Surrogate-model predictions

estimated HSE06 gives Ag on Si's site next to Te on Si's site in silicon (remark: shallow levels aren't counted) a +2/+1 thermodynamic level below the CBM of 1.11 eV.
surrogate HSE06 predicts that the Cl_As substitutional defect and one Si atom in place of a host As atom side by side in zinc-blende GaAs has an energy gain upon Cl_As(+2) + Si_As(-1) → Cl_As–Si_As(+1) of 0.58 eV.
ML-HSE06 gives Ti at a site normally held by Al and the Sc-on-Al substitution side by side in sapphire (Al2O3) (remark: shallow levels aren't counted) an energy of the +1/0 transition below the conduction band bottom of 4.04 eV.
ML-HSE06 predicts that a nearest-neighbor pair of titanium in place of one carbon atom and a Pd_C substitution in diamond (remark: shallow levels aren't counted) has a ε(-1/-2) referenced to the valence band edge of 4.36 eV.
ML-estimated HSE06 gives substitutional Si on the O site with a single Mg atom replacing Hf as its nearest neighbour in Hf0.5Zr0.5O2 in hafnia's polar orthorhombic form, with Hf and Zr in alternate (001) planes a reaction energy gain for Mg_Hf(-2) + Si_O(-2) → Mg_Hf–Si_O(-4) of -0.61 eV.
surrogate HSE06 gives interstitial Al next to interstitial Cu in rhombohedral LaAlO3 a binding energy in the neutral charge state of 1.65 eV.
estimated HSE06 gives a N_i interstitial beside Na on the Al site in wurtzite AlN in P63mc (remark: shallow levels aren't counted) a location of ε(-2/-3) above the valence band edge of 4.17 eV.
estimated HSE06 gives the Li_i defect paired with In occupying one Zn site at nearest-neighbour distance in wurtzite ZnO a fixed-charge binding energy (q = +2) of -0.49 eV.